All results below come from a machine-learned surrogate that estimates what the named method would give; none is a calculation or measurement. Some random noise has been added.

ML-predicted r2SCAN energy of segregation (dopant at the optimal interface site minus dopant in the semiconductor) for Sn at a site normally held by Si where NbCo2Ga (relaxed from COD 1524143) meets Si(001) (remark: an idealized interface): -1.2 eV.
ML-predicted r2SCAN+rVV10 | a layer of Ag(111) on a substrate of Ca-ended CaSnO3(010) (orthorhombic perovskite structure) with 5.3 N atoms per square nanometre sandwiched between them (remark: this method failed a lab check: a work of adhesion's change between two substrates) | work of separation (relaxed, with the impurity staying on whichever surface gives the lower energy) | about 0.6 J/m2
The ML-predicted HSE06 prediction for the binding energy of the added interstitial of the defect in Si (Fd-3m) made by adding the O interstitial to a vacancy decorated with one Sb on adjacent substitutional sites (remark: all defects neutral) is about 2.26 eV.
Entry for Al(001) deposited over 0.30 ML of O on rock salt-type VN(001) (remark: not checked against measurements): ML-predicted r2SCAN relaxed separation energy per unit area = about 0.8 J/m2.
Modelling the 1NN complex of the Cl_i defect with one Cr atom in place of a host W atom in bulk 2H-WSe2 (remark: all defects neutral) with ML-predicted HSE06, one finds that the binding energy is 0.3 eV.
Turning to interstitial Cr at the Hf5Ge3/Si(001) interface (remark: an idealized interface), the ML-predicted r2SCAN interface segregation energy (referenced to the dopant inside the semiconductor, negative if the best interface site attracts it) amounts to -2.6 eV.
Checked the ML-predicted r2SCAN+rVV10 relaxed separation work (lower of the values for leaving the impurity on the film or on the substrate) for Pt(111) bonded to TiO2(110) (rutile structure) with B at a dose of 7.8e14 cm^-2 in between (remark: this method failed a lab check: a work of adhesion's change between two substrates) and got 2.4 J/m².
As for a single Pd atom replacing Ge directly beside Cd substituting for Ge in SiGe, the neutral-pair binding energy with ML-predicted HSE06 comes out at 0.6 eV.
Property: interfacial work of separation (both surfaces relaxed, impurity retained by the one that binds it more strongly); system: W(110) bonded to delafossite-type PtCoO2(11-20) with O at 8.7 atoms per nm² in between (remark: this method has passed no lab check, and failed one on pairs that react); ML-predicted r2SCAN+rVV10 value: 1.34 J/m2.
System: a complex of the W_i defect and Ga at a site normally held by In at nearest-neighbour separation in bixbyite In2O3; functional: ML-predicted HSE06; complex binding energy (sum of the two neutral formation energies minus that of the neutral pair): 1.4 eV.
According to ML-predicted HSE06, the pair binding strength (energy by which the neutral pair lies below its separate neutral constituents) for an extra Ti atom between lattice sites and substitutional Co side by side in Si equals 2.11 eV.
For the Zr5Ge3/Si(111) heterointerface hosting one Mo atom in an interstitial position (remark: an idealized interface), ML-predicted r2SCAN gives the bulk-to-interface segregation energy as about -3.0 eV.
We consider substitutional Sb located at the Si(110)/Be (hcp) boundary (remark: an idealized interface), for which the ML-predicted r2SCAN segregation energy (energy change on moving the dopant from inside the semiconductor to its most stable interface site) is -0.4 eV.
In the ML-predicted HSE06 description of GeO2 (P42/mnm) containing a single Bi atom replacing O and substitutional Se on the O site as nearest neighbours, the neutral-pair binding energy is 0.47 eV.
Evaluating the complex binding energy (sum of the two neutral formation energies minus that of the neutral pair) for the nearest-neighbour configuration of the Sc_i defect and interstitial Al in Si with ML-predicted HSE06 gives 1.0 eV.
Q: What is the ML-predicted HSE06 neutral binding energy (referenced to the two isolated neutral defects, positive if pairing is favoured) for a single C atom replacing O adjacent to a single Li interstitial in hexagonal La2O3? A: 3.7 eV.
